Be3PtTe4 (P42/mmc), temperature: 300 | ML-r2SCAN+rVV10 | κL (avg., isotopically pure, 300 K, r2SCAN-BTE): 33 W/(m·K)
aluminogermanate sodalite Al3BrGe3Na4O12, at 300 K | ML-DFT-r2SCAN | lattice thermal conductivity κ_pure of isotopically pure material: 3.9 W/(m·K)
Al11Cu10HO24Si (Pm), at 300 K | ML-r2SCAN+U | lattice thermal conductivity κ_pure of isotopically pure material: 11.6 W/(m·K)
Cr2Mg2S5 (Pmc2_1), at 300 K | ML-r2SCAN+rVV10 | lattice thermal conductivity κ_pure of isotopically pure material: 7.9 W/(m·K)
Ca2O7V2 (P-1), at 300 K | ML-DFT-r2SCAN | lattice thermal conductivity κ_pure of isotopically pure material: 2.26 W/(m·K)
Ag2S3Ti (C2/m) | ML-DFT-r2SCAN | κL (avg., isotopically pure, 300 K, r2SCAN-BTE): 0.79 W/(m·K)
Ag2HgSe4Si (Pmn2_1) | ML-DFT-r2SCAN | κL (avg., isotopically pure, 300 K, r2SCAN-BTE): 0.33 W/(m·K)
CdMg3O4 (P2/m) | ML-DFT-r2SCAN | κL (avg., isotopically pure, 300 K, r2SCAN-BTE): 8.8 W/(m·K)
HgZnTe2 (Pna21), at 300 K | ML-r2SCAN+rVV10 | lattice thermal conductivity κ_pure of isotopically pure material: 0.90 W/(m·K)
Cu2S4SiSr (Pmn2_1), at 300 K | ML-DFT-r2SCAN | lattice thermal conductivity κ_pure of isotopically pure material: 1.44 W/(m·K)
CdSe (P6_3/mmc) | ML-r2SCAN+rVV10 | κL (avg., isotopically pure, 300 K, r2SCAN-BTE): 1.44 W/(m·K)
Ba3Yb4O9 (R3) | ML-DFT-r2SCAN | κL (avg., isotopically pure, 300 K, r2SCAN-BTE): 1.91 W/(m·K)